At the ML-r²SCAN with hybrid band edges level, a-Mg0.7Sc0.3O1.15 on Si (remark: a learned potential made the glass; this method failed a lab check) shows an electron barrier of 1.6 eV.
At the ML-r²SCAN with hybrid band edges level, amorphous Al0.9B0.1O1.5 on InGaP2 (remark: a learned potential made the glass; this method failed a lab check) shows an electron barrier of 2.5 eV.
According to ML-r²SCAN with hybrid band edges, amorphous Sr0.6Ti0.4O1.4 on SiGe (remark: a learned potential made the glass; this method failed a lab check) has an electron barrier of 1.8 eV.
According to ML-r²SCAN with hybrid band edges, a-Hf0.9Tb0.1O1.95 on 4H-SiC (remark: a learned potential made the glass; this method failed a lab check; 4f levels left out) has an electron barrier of 0.8 eV.
At the ML-r²SCAN with hybrid band edges level, amorphous P0.8Sc0.2O2.3 on InP (remark: a learned potential made the glass; this method failed a lab check) shows an electron barrier of 4.8 eV.
According to ML-r²SCAN with hybrid band edges, amorphous Sc0.8B0.2O1.5 on 4H-SiC (remark: a learned potential made the glass; this method failed a lab check) has an electron barrier of 0.9 eV.
According to ML-r²SCAN with hybrid band edges, a-Ge0.6B0.4O1.8 on monolayer WSe2 (remark: a learned potential made the glass; this method failed a lab check) has an electron barrier of 0.8 eV.
At the ML-r²SCAN with hybrid band edges level, amorphous Sm0.8Si0.2O1.6 on SiGe (remark: a learned potential made the glass; this method failed a lab check; 4f levels left out) shows an electron barrier of 2.3 eV.
At the ML-r²SCAN with hybrid band edges level, a-HfSrO3 on monolayer WSe2 (remark: a learned potential made the glass; this method failed a lab check) shows an electron barrier of 2.9 eV.
According to ML-r²SCAN with hybrid band edges, amorphous Hf2Lu2O7 on SiGe (remark: a learned potential made the glass; this method failed a lab check) has an electron barrier of 2.2 eV.
At the ML-r²SCAN with hybrid band edges level, a-Er0.7Al0.3O0.91N0.39 on SiGe (remark: a learned potential made the glass; this method failed a lab check; 4f levels left out) shows an electron barrier of 1.7 eV.
According to ML-r²SCAN with hybrid band edges, a-Ga0.9Zn0.1O1.45 on 4H-SiC (remark: a learned potential made the glass; this method failed a lab check) has an electron barrier of -1.1 eV.
At the ML-r²SCAN with hybrid band edges level, a-Al0.6Zr0.4O1.7 on Si (remark: a learned potential made the glass; this method failed a lab check) shows an electron barrier of 1.4 eV.
According to ML-r²SCAN with hybrid band edges, a-Hf0.8B0.2O1.9 on InAs (remark: a learned potential made the glass; this method failed a lab check) has an electron barrier of 3.6 eV.
At the ML-r²SCAN with hybrid band edges level, a-Si0.8Lu0.2O1.16N0.5 on Si (remark: a learned potential made the glass; this method failed a lab check) shows an electron barrier of 2.1 eV.
According to ML-r²SCAN with hybrid band edges, amorphous Y0.5Ti0.5O1.07N0.46 on In2AsP (remark: a learned potential made the glass; this method failed a lab check) has an electron barrier of 1.9 eV.
According to ML-r²SCAN with hybrid band edges, a-Mg0.9Hf0.1O1.1 on In2AsP (remark: a learned potential made the glass; this method failed a lab check) has an electron barrier of 2.6 eV.
At the ML-r²SCAN with hybrid band edges level, amorphous Hf0.8P0.2O2.1 on Si (remark: a learned potential made the glass; this method failed a lab check) shows an electron barrier of 1.9 eV.
At the ML-r²SCAN with hybrid band edges level, amorphous Al0.8Zr0.2O1.37N0.15 on monolayer MoSe2 (remark: a learned potential made the glass; this method failed a lab check) shows an electron barrier of 1.7 eV.
According to ML-r²SCAN with hybrid band edges, amorphous Mg0.9Ba0.1O1 on GaSb (remark: a learned potential made the glass; this method failed a lab check) has an electron barrier of 1.9 eV.
At the ML-r²SCAN with hybrid band edges level, a-Ta0.9B0.1O2.4 on 4H-SiC (remark: a learned potential made the glass; this method failed a lab check) shows an electron barrier of 0.4 eV.
According to ML-r²SCAN with hybrid band edges, a-Dy2O3 on 4H-SiC (remark: a learned potential made the glass; this method failed a lab check; 4f levels left out) has an electron barrier of -0.3 eV.
According to ML-r²SCAN with hybrid band edges, a-Ti0.7Y0.3O1.85 on GaN (remark: a learned potential made the glass; this method failed a lab check) has an electron barrier of 0.8 eV.
According to ML-r²SCAN with hybrid band edges, a-Al0.8Ge0.2O1.37N0.15 on InGaP2 (remark: a learned potential made the glass; this method failed a lab check) has an electron barrier of 1.7 eV.